Estimated by a model fitted to DFT

| formula | method | remark | result |
|---|---|---|---|
| Cmcm Nb2B3(010) on C2/m MgMoO4(110) | ML-predicted r2SCAN+rVV10 | this method failed a lab check: work of separation | work of separation per unit area 1.8 J m-2 |
| cubic LaSe(100) deposited on α-V₃S(110) | ML-predicted r2SCAN+rVV10 | - | work of separation per unit area 1.7 J m-2 |
| Ca(001) on ThO2(110) (fluorite structure) | ML-predicted r2SCAN+rVV10 | this method failed a lab check: a work of adhesion's change between two substrates | interface separation energy 0.8 J m-2 |
| I4/mmm TiAl3(101) on C2/m TaSb2(10-1) | ML-predicted r2SCAN+rVV10 | - | work of separation per unit area 2.3 J m-2 |
| cubic CdF₂(110) deposited on cubic Li₂Se(111) | ML-predicted r2SCAN+rVV10 | - | work of separation per unit area 1.2 J m-2 |
| A15 Nb₃Au(110) deposited on cubic Li₂Se(110) | ML-predicted r2SCAN+rVV10 | this method failed a lab check: work of separation | work of separation per unit area 1.3 J m-2 |
| cubic KCl(100) deposited on cubic ZnSe(110) | ML-predicted r2SCAN+rVV10 | - | work of separation per unit area 0.2 J m-2 |
| rhombohedral LaCuO₃(10-14) deposited on monoclinic Pt₃Si(10-1) | ML-predicted r2SCAN+rVV10 | - | work of separation per unit area 2.6 J m-2 |
| hexagonal Zr(10-11) deposited on hexagonal Mg(0001) | ML-predicted r2SCAN+rVV10 | - | work of separation per unit area 2.1 J m-2 |
| L12 VRh₃(110) deposited on cubic LaNi₂(110) | ML-predicted r2SCAN+rVV10 | - | work of separation per unit area 4.4 J m-2 |
| orthorhombic Te₂SO₇(010) deposited on β-BeO₂H₂(001) | ML-predicted r2SCAN+rVV10 | - | work of separation per unit area 0.4 J m-2 |
| P-6m2 MoP(10-10) on P-3m1 Pr2O2S(01-11) | ML-predicted r2SCAN+rVV10 | this method failed a lab check: work of separation | work of separation per unit area 0.9 J m-2 |
| FeB-type ZrGe(001) deposited on cubic La(100) | ML-predicted r2SCAN+rVV10 | - | work of separation per unit area 2.3 J m-2 |
| orthorhombic V₆Si₅(110) deposited on trigonal CaMg₂Sb₂(10-11) | ML-predicted r2SCAN+rVV10 | this method failed a lab check: work of separation | work of separation per unit area 1.4 J m-2 |
| La(001) on HfGeO4(001) (scheelite structure) | ML-predicted r2SCAN+rVV10 | this method failed a lab check: a work of adhesion's change between two substrates | interface separation energy 2.9 J m-2 |
| cubic RuAl(100) deposited on tetragonal BaO₂(110) | ML-predicted r2SCAN+rVV10 | this method failed a lab check: work of separation | work of separation per unit area 2.2 J m-2 |
| hexagonal NbB₂(11-20) deposited on orthorhombic BaPd(010) | ML-predicted r2SCAN+rVV10 | - | work of separation per unit area 1.7 J m-2 |
| monoclinic MgV₂O₆(10-1) deposited on hexagonal MoTe₂(0001) | ML-predicted r2SCAN+rVV10 | - | work of separation per unit area 0.4 J m-2 |
| hcp Lu(10-11) deposited on rhombohedral Ba₂PCl(01-12) | ML-predicted r2SCAN+rVV10 | this method failed a lab check: work of separation | work of separation per unit area 0.8 J m-2 |
| Pm-3n W(100) on P4/nmm TaMoN(001) | ML-predicted r2SCAN+rVV10 | - | work of separation per unit area 3.2 J m-2 |
| tetragonal ZrSiS(001) deposited on L12 NbIr₃(110) | ML-predicted r2SCAN+rVV10 | - | work of separation per unit area 2.4 J m-2 |
| tetragonal CoPt(100) deposited on trigonal Ta₂C(10-10) | ML-predicted r2SCAN+rVV10 | - | work of separation per unit area 5.4 J m-2 |
| orthorhombic ScGe(111) deposited on cubic ZnS(100) | ML-predicted r2SCAN+rVV10 | this method failed a lab check: work of separation | work of separation per unit area 1 J m-2 |
| orthorhombic PtSi(100) deposited on orthorhombic Cu₂SnTe₃(010) | ML-predicted r2SCAN+rVV10 | - | work of separation per unit area 1.3 J m-2 |